Estimates for ideal, clean interfaces

According to ML-r²SCAN+rVV10, Pm-3m ThTe(110) on P4/nmm WO3(001) (remark: this method failed a lab check: work of separation) has a work of separation of 2.4 J/m².